Surrogate-model predictions for possibly hypothetical materials

Crystal, Space group, Case, Functional, Remark, Result
Mg₂BeP₂, No. 156, "antisite Mg on the Be sublattice, in the growth that favours it most", ML-r²SCAN with HSE06 band edges, further charges may be stable, formation energy with Fermi level in mid gap 0.14 eV
C2H2CaO4, P43212, "Ca migration by the interstitial mechanism, charge: 2, path: the easiest", ML-r²SCAN on a learned potential's paths, -, migration barrier 0.84 eV
AgCu2PS4, I-42m, "(001) surface, from the bulk band edges", ML-HSE06 hybrid DFT, -, ionization potential 5.57 eV
Pu₃ScIr₈, No. 160, "neutral Ir-site vacancy, Ir-rich", ML-r2SCAN meta-GGA, -, defect formation energy 1.93 eV
Na₂ZnSiAgSbS₆, No. 44, "neutral S-site vacancy, S-rich", ML-r²SCAN+rVV10, -, defect formation energy 1.91 eV
Ca2CdIn9Ag2, I4mm, -, ML-r2SCAN meta-GGA, -, shear modulus 16.3 GPa
SnS₂(001) surface, No. 14, from the bulk band edges, ML-HSE06 hybrid DFT, -, ionization potential 7.23 eV
(In₂O₃)₀.₅₀₅(Al₂O₃)₀.₁₇₄(Ga₂O₃)₀.₁₅₆(SnO₂)₀.₁₆₅ glass, -, -, ML-r²SCAN+rVV10, a learned potential made the glass, Young's modulus 116 GPa
ZrBeSi, No. 194, -, "ML-r²SCAN, quasi-harmonic to first order", -, mean linear thermal expansion at 300 K by r2SCAN 7.1 10⁻⁶/K
"NbSn₂ contact on silicon(111), with segregated Bi", -, -, ML-r²SCAN with HSE06 band edges, this method failed a lab check, electron barrier 0.43 eV
Ga₂Sn₂O₇(001) surface, No. 14, -, ML-r2SCAN meta-GGA, -, surface energy 1.01 J/m²
MnNiGe(101) surface, No. 62, -, ML-r2SCAN meta-GGA, -, work function 4.37 eV